Approximate values from a learned model for materials that may not exist (not simulated directly)

With ML-HSE06 + SOC, we obtain for the InAs/GaAsSb (Sb fraction 0.4375) interface grown on InP(110) (remark: this method failed a lab check) a conduction band offset (GaAs₀.₅₆₂₅Sb₀.₄₃₇₅ relative to InAs) of 0.5 eV.
With ML-HSE06 + SOC, we obtain for the InAs/Al₀.₆₂₅Ga₀.₃₇₅As₀.₄₃₇₅Sb₀.₅₆₂₅ interface grown on GaSb(001) (remark: this method failed a lab check) a conduction band offset (Al₀.₆₂₅Ga₀.₃₇₅As₀.₄₃₇₅Sb₀.₅₆₂₅ relative to InAs) of 1.1 eV.
Calculations on the In₀.₁₂₅Al₀.₆₈₇₅Ga₀.₁₈₇₅N/AlGaN (Al fraction 0.375) interface grown on AlN(101̄0) with ML-HSE06 + SOC (remark: this method failed a lab check) yield a conduction band offset (Al₀.₃₇₅Ga₀.₆₂₅N relative to In₀.₁₂₅Al₀.₆₈₇₅Ga₀.₁₈₇₅N) of 0.1 eV.
Calculations on the HgMgSe (Hg fraction 0.25)/AlGaSb (Al fraction 0.75) interface grown on GaSb(001) with ML-HSE06 + SOC (remark: this method failed a lab check) yield a conduction band offset (Al₀.₇₅Ga₀.₂₅Sb relative to Hg₀.₂₅Mg₀.₇₅Se) of 0.9 eV.
With ML-HSE06 + SOC, we obtain for the ZnSTe (Te fraction 0.5)/Al₀.₈₁₂₅Ga₀.₁₈₇₅As₀.₈₁₂₅P₀.₁₈₇₅ interface grown on GaAs(001) (remark: this method failed a lab check) a conduction band offset (Al₀.₈₁₂₅Ga₀.₁₈₇₅As₀.₈₁₂₅P₀.₁₈₇₅ relative to ZnS₀.₅Te₀.₅) of -0.2 eV.
Calculations on GaAs0.6875Sb0.3125/GaSb on GaAs(001) with ML-HSE06 + SOC (remark: this method failed a lab check) yield a conduction band offset (GaSb relative to GaAs₀.₆₈₇₅Sb₀.₃₁₂₅) of 0.1 eV.
Calculations on the InGaAs (In fraction 0.9375)/In₀.₁₈₇₅Al₀.₈₁₂₅As₀.₁₈₇₅Sb₀.₈₁₂₅ interface grown on GaSb(001) with ML-HSE06 + SOC (remark: this method failed a lab check) yield a conduction band offset (In₀.₁₈₇₅Al₀.₈₁₂₅As₀.₁₈₇₅Sb₀.₈₁₂₅ relative to In₀.₉₃₇₅Ga₀.₀₆₂₅As) of 1.4 eV.
With ML-HSE06 + SOC, we obtain for the InAs/InAsP (P fraction 0.5625) interface grown on CdTe(001) (remark: this method failed a lab check) a conduction band offset (InAs₀.₄₃₇₅P₀.₅₆₂₅ relative to InAs) of 0.2 eV.